Task: estimate the ML-r²SCAN result for a neutral vacancy on the N sublattice in hexagonal VN (vanadium nitride) (space group No. 187) (N-rich limit).
Answer: ΔEf 4.3 eV

Q: What does ML-r2SCAN+rVV10 give for glassy silicon phosphorus magnesium oxide (Si0.6P0.28Mg0.12O2.02) (remark: a learned potential made the glass)?
A: The Young's modulus is 61 GPa.

Task: estimate the ML-r2SCAN+U result for NiTaO4 (space group I41md).
Answer: shear modulus μ 92 GPa

Q: What does ML-r2SCAN+rVV10 with HSE06 band edges give for SrAl4O7(110) with a TiAl(001) overlayer, fit 2 (remark: this method failed a lab check)?
A: The electron Schottky barrier is 1.0 eV.

Q: What does ML-HSE give for a cubic Ba2ZnTeO6(111) slab (space group No. 225) (from the bulk band edges)?
A: The valence band maximum below the vacuum level is 5.7 eV.

Task: estimate the ML-r2SCAN+rVV10 result for amorphous In60Li40 oxide (remark: a learned potential made the glass).
Answer: mass density (ρ) 5.7 g cm⁻³

Q: What does ML-r²SCAN give for C and As on each other's sites in La2Y5As4C4 (space group C2/m) (charge: 0)?
A: The formation energy of a pair of neighbouring anti-site defects is 3.3 eV.

Q: What does ML-HSEsol give for triclinic ordered AgIn0.125Ga0.875TeSe (space group No. 1)?
A: The formation energy from the elements is -0.4 eV/atom.

Q: What does an ML model of the study of a defect (r2SCAN+rVV10, against HSE06's band edges, with one trapped carrier's self-interaction removed) give for Si on the Al site in orthorhombic AlPoAt (space group No. 62) (remark: further charges may be stable)?
A: The mid-gap defect formation energy in the most favourable chemical-potential limit is 1.1 eV.

Q: What does ML-r²SCAN give for monoclinic VCoC (space group No. 12)?
A: The estimated bandgap is 0.0 eV.

Q: What does ML-r²SCAN give for tetragonal MgPd4Au3 (space group No. 139)?
A: The shear modulus μ is 45 GPa.

Q: What does ML-r2SCAN+rVV10 give for a film of orthorhombic BiVO4(001) on AgCoS2(0001) (P6_3/mmc) (remark: this method failed a lab check)?
A: The W_sep is 0.7 J/m^2.

Task: estimate the ML-r²SCAN result for orthorhombic Mn10Ga15Fe3Cu6 (space group No. 71).
Answer: bulk elastic modulus 106 GPa

Task: estimate the ML-r2SCAN+rVV10 result for Tl2SeI6 (space group Fm-3m).
Answer: electron band mass 0.3 m0

Q: What does ML-r²SCAN give for monoclinic Ti2WO7 (space group No. 13) (remark: without LO-TO splitting)?
A: The highest Γ-point phonon frequency is 951 cm^-1.

Q: What does ML-r2SCAN+rVV10 give for rhombohedral ordered GeTe0.75S0.25 (space group No. 146)?
A: The electron band mass is 0.3 m0.

Q: What does ML-r2SCAN+rVV10 with HSE06 band edges give for a La2O2S(01-11)/AlP(110) stack?
A: The valence-band offset (La2O2S minus AlP) is -1.3 eV.

Task: estimate the ML-r²SCAN result for orthorhombic La5PdAg2 (space group No. 55).
Answer: ħω_p 2.2 eV

Task: estimate the ML-r2SCAN+rVV10 result for orthorhombic LaY4Te5 (space group No. 71).
Answer: shear modulus μ 27 GPa

Q: What does ML-HSE06 + spin-orbit coupling give for the interface of GaAsSb (87.5% Sb) with AlAsSb (81.25% Sb), (001) orientation, at the in-plane lattice constant of In0.425Ga0.575As (remark: this method failed a lab check)?
A: The valence-band offset (GaAs0.125Sb0.875 minus AlAs0.1875Sb0.8125) is 0.5 eV.

Q: What does ML-r²SCAN give for monoclinic Rb6KO (space group No. 15)?
A: The electron-phonon resistivity at 300 K is 13 μΩ·cm.

Task: estimate the ML-r2SCAN+rVV10 result for glassy indium zirconium silicon germanium oxide (In0.58Zr0.2Si0.18Ge0.04O1.71) (remark: a learned potential made the glass).
Answer: energy of formation -2.4 eV/atom

Q: What does an ML model of a dielectric-dependent hybrid + spin-orbit coupling give for the interface of β-(Al0.75Ga0.25)2O3 with β-AlIn0.5Ga0.5O3, (010) orientation, at the in-plane lattice constant of β-Ga2O3 (remark: this method failed a lab check)?
A: The valence-band offset (β-Al1.5Ga0.5O3 minus β-AlIn0.5Ga0.5O3) is -0.1 eV.

Q: What does ML-r²SCAN give for hexagonal TiMoSi2 (space group No. 174)?
A: The estimated bandgap is 0.0 eV.